Estimates for ideal, clean interfaces

* tetragonal YSi2(103)/CuScO2(10-10): estimated r²SCAN+rVV10 (remark: this method failed a lab check: work of separation) ideal work of separation 0.9 J/m²
* RhSi(110)/CaO(100): estimated r²SCAN+rVV10 (remark: this method failed a lab check: work of separation) ideal work of separation 1.2 J/m²
* Bi(0001) bonded to rutile-structured TiO2(100): estimated r²SCAN+rVV10 (remark: this method failed a lab check: a work of adhesion's change between two substrates) ideal work of separation 0.3 J/m²
* K2PtS2(011)/PtAs2(110): estimated r²SCAN+rVV10 ideal work of separation 0.4 J/m²
* NbIr(101)/CaZnF4(101): estimated r²SCAN+rVV10 (remark: this method failed a lab check: work of separation) ideal work of separation 1.8 J/m²
* K2PdCl4(001)/CdUO4(010): estimated r²SCAN+rVV10 ideal work of separation 0.2 J/m²
* Ir(001) on YAlO3(010) (orthorhombic perovskite structure): estimated r²SCAN+rVV10 (remark: this method failed a lab check: a work of adhesion's change between two substrates) ideal work of separation 2.3 J/m²
* SrZnO2(001)/LaYO3(110): estimated r²SCAN+rVV10 ideal work of separation 1.5 J/m²
* Zn(0001) on Sn-ended Ti2SnC(0001) (211 MAX structure): estimated r²SCAN+rVV10 (remark: this method has passed no lab check, and failed one on pairs that react) ideal work of separation 1.1 J/m²
* V(100)/HfC(100): estimated r²SCAN+rVV10 ideal work of separation 3.4 J/m²
* NbP(001)/IrAs3(100): estimated r²SCAN+rVV10 (remark: this method failed a lab check: work of separation) ideal work of separation 3.2 J/m²
* SrHg(110)/TiAl(110): estimated r²SCAN+rVV10 ideal work of separation 1.7 J/m²
* Be(0001) bonded to baddeleyite-structured HfO2(001): estimated r²SCAN+rVV10 (remark: this method failed a lab check: a work of adhesion's change between two substrates) ideal work of separation 1.3 J/m²
* P42/mnm IrO2(100) on P-4m2 InGaSb2(100) [zincblende (110)]: estimated r²SCAN+rVV10 (remark: this method failed a lab check: work of separation) ideal work of separation 2.1 J/m²
* Cu(100)/RbTmO2(0001): estimated r²SCAN+rVV10 (remark: this method failed a lab check: work of separation) ideal work of separation 0.4 J/m²
* rhombohedral LaAlO3(10-11)/hexagonal MoTe2(0001): estimated r²SCAN+rVV10 ideal work of separation 0.3 J/m²
* AgMg(110) on HfO2(001) (baddeleyite structure): estimated r²SCAN+rVV10 (remark: this method failed a lab check: a work of adhesion's change between two substrates) ideal work of separation 1.2 J/m²
* Ta(110)/Rh(100): estimated r²SCAN+rVV10 ideal work of separation 6.6 J/m²
* ErMg(100)/ZrRh3(110): estimated r²SCAN+rVV10 ideal work of separation 4.4 J/m²
* Mg(0001) bonded to MgB-terminated MgB2(10−14): estimated r²SCAN+rVV10 (remark: this method has passed no lab check, and failed one on pairs that react) ideal work of separation 1.7 J/m²
* Fm-3m Pd(110) on I4/mmm VNi3(101): estimated r²SCAN+rVV10 ideal work of separation 5.8 J/m²
* ZrRu(110)/PtGe(011): estimated r²SCAN+rVV10 ideal work of separation 3.2 J/m²
* Pt(110)/MoC(10-11): estimated r²SCAN+rVV10 ideal work of separation 4.7 J/m²
* Co2Si(101)/Si(110): estimated r²SCAN+rVV10 (remark: this method failed a lab check: work of separation) ideal work of separation 3.9 J/m²